cubic Th(111)/cubic CuI(110) by ML-r2SCAN+rVV10 with HSE06 band edges (remark: this method failed a lab check) -> electron barrier 1.15 eV
TaPd2 on GaP(001) by ML-r2SCAN with HSE06 band edges (remark: this method failed a lab check) -> electron barrier 1.18 eV
Co4InN5 (space group #82), neutral vacant N site, N-rich conditions by ML-r2SCAN -> formation energy 0.46 eV
Ag2FeAlS4 (space group #82) by ML-HSE06 -> formation energy -0.70 eV per atom